Neural-network predictions for materials that may not exist (not simulated directly)

When the CdSe$_{1-x}$Te$_x$ (x = 0.9375)/Cd$_x$Mg$_{1-x}$Te (x = 0.9375) heterojunction grown on CdTe(001) is calculated with ML-HSE06 with spin–orbit coupling (remark: this method failed a lab check), the electron barrier from the first layer into the second is 0.13 eV.

We ran ML-r2SCAN+rVV10 on hafnium-tungsten-hydrogen glass (66 at.% Hf, 9 at.% W and 25 at.% H, ρ = 2.096 g/cm³) (remark: a learned potential made the glass) and found that its formation energy is -0.09 eV/atom.

We ran ML-HSE06 with spin–orbit coupling on the InAs/Zn$_{0.6875}$Cd$_{0.3125}$S$_{0.375}$Te$_{0.625}$ heterojunction grown on InAs$_{0.625}$P$_{0.375}$(110) (remark: this method failed a lab check) and found that its electron barrier from the first layer into the second is 0.75 eV.

When the GaN/GaN heterojunction grown on Mg$_{0.1875}$Zn$_{0.8125}$O(0001) is calculated with ML-HSE06 with spin–orbit coupling (remark: this method failed a lab check), the hole barrier from the first layer into the second is 0.00 eV.

When the Al$_{0.25}$Ga$_{0.75}$As$_{0.75}$Sb$_{0.25}$/In$_{0.125}$Al$_{0.875}$P$_{0.75}$Sb$_{0.25}$ heterojunction grown on InP(001) is calculated with ML-HSE06 with spin–orbit coupling (remark: this method failed a lab check), the hole barrier from the first layer into the second is 0.39 eV.

We ran ML-r2SCAN on the (20-1) surface of Mg2CuIn3 (space group Cm) and found that its adsorption energy of F by r2SCAN is -1.87 eV.

We ran ML-r2SCAN on Pa$_4$As$_3$S (space group R$\bar{3}$m) and found that its formation energy is -1.34 eV/atom.

When arsenic-sulfur glass (22 at.% As and 78 at.% S) is calculated with an ML model of a learned potential, the density is 2.50 g/cm³.

When Hf7Al2Ge19 (space group I4mm) is calculated with ML-r2SCAN, the phonon-limited resistivity at 300 K is 30.1 μΩ cm.

We ran ML-r2SCAN+U on SrCa3Ni4(SO4)8 (space group C2) and found that its formation energy is -1.99 eV/atom.

We ran ML-r2SCAN on Eu2TiVO6 (space group I4/m) and found that its formation energy is -3.25 eV/atom.

We ran ML-r2SCAN on amorphous Se61La39 oxynitride with 8% N (remark: a learned potential made the glass) and found that its predicted gap with tail states is 3.07 eV.